According to ML-r²SCAN+rVV10, a neutral missing Mn atom in Mn5Zn3Cd2Se10 [#31] (Mn-rich) has an unrelaxed formation energy E_f of 3.28 eV. At the ML-r²SCAN+rVV10 level, a neutral missing S atom in RbSbS2 [#2] (S-rich) shows an unrelaxed formation energy E_f of 2.16 eV. At the ML-r²SCAN+rVV10 level, a neutral missing Bi atom in Au2Bi3 [#166] (Bi-rich) shows an unrelaxed formation energy E_f of 1.12 eV. At the ML-DFT (r2SCAN) level, a neutral missing In atom in La6Au3In [#11] (In-rich) shows an unrelaxed formation energy E_f of 2.06 eV. At the ML-DFT (r2SCAN) level, a neutral missing Y atom in CaYRhMg [#216] (Y-rich) shows an unrelaxed formation energy E_f of 2.71 eV. According to ML-DFT (r2SCAN), a neutral missing Sc atom in Sc3Au [#223] (Sc-rich) has an unrelaxed formation energy E_f of 2.11 eV. According to ML-DFT (r2SCAN), a neutral missing O atom in scandium orthotantalate [#13] (O-rich) has an unrelaxed formation energy E_f of 6.7 eV. According to ML-DFT (r2SCAN), a neutral missing Ba atom in Ba5ScTi4O15 [#8] (Ba-rich) has an unrelaxed formation energy E_f of 10.9 eV. According to ML-DFT (r2SCAN), a neutral O vacancy in Bi3VO7 [P-1] (O-rich) has an unrelaxed formation energy E_f of 3.92 eV. According to ML-DFT (r2SCAN), a neutral missing Au atom in CaAuIn [#189] (Au-rich) has an unrelaxed formation energy E_f of 1.66 eV. At the ML-DFT (r2SCAN) level, a neutral missing Zn atom in Ag2Ru3Zn [#123] (Zn-rich) shows an unrelaxed formation energy E_f of 2.03 eV. At the ML-r²SCAN+rVV10 level, a neutral missing Sr atom in Sr3N [#193] (Sr-rich) shows an unrelaxed formation energy E_f of 2.04 eV.